- amorphous yttrium magnesium oxide (Y0.75Mg0.25O1.375): ML-r²SCAN+rVV10 (remark: a learned potential made the glass) modulus of elasticity 113 GPa
- amorphous Zr86Ti14 oxynitride with 50% N: ML-r²SCAN+rVV10 (remark: a learned potential made the glass) modulus of elasticity 153 GPa